amorphous Zr0.38Zn0.25W0.25Ga0.12O1.94 was studied in ML-r²SCAN+rVV10 (remark: a learned potential made the glass), where its mass per unit volume equals 5.79 g/cm³. amorphous Zr57La43 oxynitride with 42% N was studied in ML-r²SCAN+rVV10 (remark: a learned potential made the glass), where its mass per unit volume equals 5.80 g/cm³. glassy AlSiSe (atomic ratio Al:Si:Se = 18:15:67) was studied in ML-r²SCAN+rVV10 (remark: a learned potential made the glass), where its mass per unit volume equals 3.58 g/cm³. Within ML-r2SCAN, amorphous Zr0.62Ta0.11Si0.27 (remark: a learned potential made the glass) is found to have a mass per unit volume of 6.95 g/cm³. Within ML-r2SCAN, amorphous Fe0.69Ga0.06P0.25 (remark: a learned potential made the glass) is found to have a mass per unit volume of 7.03 g/cm³. amorphous Te0.49Hf0.28Y0.14Zr0.09O1.93 was studied in ML-r²SCAN+rVV10 (remark: a learned potential made the glass), where its mass per unit volume equals 6.30 g/cm³. Within ML-r²SCAN+rVV10, amorphous Sr0.52Zr0.48O1.48 (remark: a learned potential made the glass) is found to have a mass per unit volume of 4.80 g/cm³. Within ML-r²SCAN+rVV10, amorphous Ba0.47Si0.37Nb0.16O1.61 (remark: a learned potential made the glass) is found to have a mass per unit volume of 4.41 g/cm³. amorphous Si0.37Ge0.36Al0.27O1.865 was studied in ML-r²SCAN+rVV10 (remark: a learned potential made the glass), where its mass per unit volume equals 2.96 g/cm³. amorphous Zr0.68Si0.28Na0.04O1.94 was studied in ML-r²SCAN+rVV10 (remark: a learned potential made the glass), where its mass per unit volume equals 4.49 g/cm³. Within ML-r²SCAN+rVV10, amorphous Ge0.11Sb0.23Se0.66 (remark: a learned potential made the glass) is found to have a mass per unit volume of 4.79 g/cm³. Within ML-r²SCAN+rVV10, amorphous Al0.08Sb0.21Te0.47S0.24 (remark: a learned potential made the glass) is found to have a mass per unit volume of 5.03 g/cm³. Within ML-r²SCAN+rVV10, amorphous Bi52W39In9 oxide (remark: a learned potential made the glass) is found to have a mass per unit volume of 7.38 g/cm³. Within ML-r2SCAN, amorphous Fe0.62Hf0.14B0.24 (remark: a learned potential made the glass) is found to have a mass per unit volume of 8.99 g/cm³. Within ML-r²SCAN+rVV10, amorphous hafnium lutetium oxynitride (Lu/(Hf+Lu) = 0.17, N/(N+O) = 0.2) (remark: a learned potential made the glass) is found to have a mass per unit volume of 9.73 g/cm³. Within ML-r²SCAN+rVV10, amorphous In53Ga27Al20 oxide (remark: a learned potential made the glass) is found to have a mass per unit volume of 5.80 g/cm³. amorphous Nb0.7Li0.17P0.13O2.16 was studied in ML-r²SCAN+rVV10 (remark: a learned potential made the glass), where its mass per unit volume equals 3.92 g/cm³. amorphous Ti0.67Nb0.25Ca0.08O2.045 was studied in ML-r²SCAN+rVV10 (remark: a learned potential made the glass), where its mass per unit volume equals 4.10 g/cm³. Within ML-r²SCAN+rVV10, amorphous Si89W11 oxynitride with 49% N (remark: a learned potential made the glass) is found to have a mass per unit volume of 3.48 g/cm³. Within ML-r²SCAN+rVV10, amorphous S23Ge14Te63 (remark: a learned potential made the glass) is found to have a mass per unit volume of 4.87 g/cm³. Within ML-r²SCAN+rVV10, amorphous Sb43Fe8Ge7Te42 (remark: a learned potential made the glass) is found to have a mass per unit volume of 5.89 g/cm³. amorphous P0.73Si0.18Y0.09O2.32 was studied in ML-r²SCAN+rVV10 (remark: a learned potential made the glass), where its mass per unit volume equals 2.67 g/cm³. amorphous Ge0.18Sb0.16Se0.66 was studied in ML-r²SCAN+rVV10 (remark: a learned potential made the glass), where its mass per unit volume equals 4.56 g/cm³. Within ML-r²SCAN+rVV10, amorphous Ta69Au22Bi9 oxide (remark: a learned potential made the glass) is found to have a mass per unit volume of 8.04 g/cm³.